Crystal & Symmetry & Case & Method & IP [eV] \\
\hline
Ca$_{2}$PtO$_{4}$ & #61 & (010) surface plane, from the bulk band edges & ML-HSE06 & 6.13 \\